Q: What does ML-HSEsol give for MgCa2Se3 in Cmc21?
A: The static dielectric constant ε0 is 7.8.

Q: What does ML-r2SCAN give for the GaSb (001)–Ru2B3 interface?
A: The interfacial energy per unit area (γ_int) is 1.12 J/m^2.

Task: estimate the ML-r2SCAN result for Lu3Sc5O12 in Ia-3d.
Answer: electronic contribution to the dielectric constant 4.07

Task: estimate the ML-r²SCAN+rVV10 with HSE06 band edges result for Fm-3m LiF(100) on Cc Ga2Se3(010).
Answer: barrier height for holes going from LiF to Ga2Se3 -4.93 eV

Task: estimate the ML-r²SCAN+rVV10 result for amorphous Sn50Co19Ga17Al14 oxide (remark: a learned potential made the glass).
Answer: Young's modulus of elasticity 131 GPa

Q: What does ML-r2SCAN give for Ba7HfTi6O21 in R3 (remark: without LO-TO splitting)?
A: The highest phonon wavenumber at q = 0 (without LO–TO splitting) is 789 1/cm.

Task: estimate the ML-HSE06 result for K7TiCr8Cl7O26 in C2.
Answer: electronic contribution to the dielectric constant 2.69

Task: estimate the ML-r2SCAN result for Ca3Ag4Au3 in P21/m.
Answer: modulus of rigidity (G) 21.0 GPa

Q: What does ML-r²SCAN with HSE06 band edges give for the β-Ga2O3 (-201)–LaGe interface (remark: this method failed a lab check)?
A: The n-type Schottky barrier is -0.26 eV.

Q: What does ML-r²SCAN+rVV10 with HSE06 band edges give for cubic Li2AgSb (110) contacted by face-centered cubic Al (100) (remark: this method failed a lab check)?
A: The n-type Schottky barrier is 0.78 eV.

Task: estimate the ML-r²SCAN with hybrid band edges result for amorphous Zr0.6Si0.4O2 on InAs (remark: a learned potential made the glass; this method failed a lab check).
Answer: conduction band offset (CBO, Zr0.6Si0.4O2 relative to InAs) 3.58 eV

Task: estimate the ML-HSE06 result for P13H14ClN in P21.
Answer: estimated bandgap energy 3.27 eV

Q: What does an ML model of a dielectric-dependent hybrid+SOC give for Ba0.5Sr0.5ZrO3/Ba0.5Sr0.5HfO3 on KTaO3(001) (remark: this method failed a lab check)?
A: The barrier height for holes going from Ba0.5Sr0.5ZrO3 to Ba0.5Sr0.5HfO3 is 0.00 eV.

Q: What does ML-r2SCAN give for the CdTe (110)–YTe interface?
A: The interfacial energy per unit area (γ_int) is -0.45 J/m^2.

Task: estimate the ML-r²SCAN+rVV10 result for SrBr2O4 in bilayer form (remark: this method failed a lab check).
Answer: work of adhesion 0.370 J/m^2

Task: estimate the ML-r2SCAN result for Al3Mn deposited on amorphous HfO2 (remark: a learned potential made the glass).
Answer: unrelaxed Wad 1.79 J/m^2

Q: What does ML-r²SCAN+rVV10 with HSE06 band edges give for Br-site S (SBr) in SbNb4Br11 in Pmma (at the allowed chemical potentials that minimize its formation energy) (remark: further charges may be stable)?
A: The defect formation energy with EF halfway between the VBM and CBM is 0.42 eV.

Task: estimate the ML-r²SCAN+rVV10 with HSE06 band edges result for the α-CaF2 (110)/rhombohedral KPrS2 (10-14) interface (remark: 4f levels left out).
Answer: barrier height for holes going from CaF2 to KPrS2 -4.46 eV

Q: What does ML-r²SCAN+rVV10 give for Pm-3m CsBr(110) on Cmcm TiSi2(010) (remark: this method failed a lab check)?
A: The interfacial work of separation is 0.56 J/m^2.

Task: estimate the ML-r2SCAN result for a neutral Th vacancy (VTh) in Ge3Th in Fm-3m (Th-rich growth conditions).
Answer: defect formation enthalpy ΔHf 3.53 eV

Task: estimate the ML-r²SCAN+rVV10 result for the CuAu-I-type MnPt (110)/anti-K2NiF4-type Ca4Bi2O (001) interface (remark: this method failed a lab check).
Answer: interfacial work of separation 1.67 J/m^2

Q: What does ML-r2SCAN give for Ba21La6Fe26 in R3m?
A: The compression modulus is 19.6 GPa.

Task: estimate the ML-r²SCAN and r²SCAN+rVV10 result for Ag2CdGeTe4 in I-4.
Answer: electronic contribution to the dielectric constant 11.6

Task: estimate the ML-r2SCAN result for MnRhPtY in F-43m.
Answer: compression modulus 138 GPa

Task: estimate the ML-HSE06 on a learned potential's paths result for vacancy-mediated O self-diffusion in NiHfO3 in R3c (ion charge: -2, path: the easiest).
Answer: migration energy barrier 0.93 eV

Q: What does ML-r²SCAN with HSE06 band edges give for the Ga2AsSb (001)–VRh3 interface (remark: this method failed a lab check)?
A: The n-type Schottky barrier is 0.22 eV.

Q: What does an ML model of a dielectric-dependent hybrid+SOC give for the KNbO3/CaTiO3 heterojunction grown on NdScO3(001) (remark: this method failed a lab check)?
A: The barrier height for holes going from KNbO3 to CaTiO3 is 0.04 eV.

Task: estimate the ML-r²SCAN+rVV10 result for a-(Y2O3)0.69(La2O3)0.19(P2O5)0.12 (remark: a learned potential made the glass).
Answer: density ρ 5.14 g/cm^3

Q: What does ML-r2SCAN give for Ba3Au2Ga2O5 in I213?
A: The compression modulus is 72 GPa.

Q: What does ML-r²SCAN+rVV10 give for a-Ge42Si24Te26Se8 (remark: a learned potential made the glass)?
A: The density ρ is 4.70 g/cm^3.

Task: estimate the ML-r2SCAN result for the La2RhF8 (010) surface in C2/m.
Answer: surface formation energy 0.47 J/m^2

Q: What does ML-r2SCAN give for La3Be2Al4Si6O24 in P1?
A: The compression modulus is 134 GPa.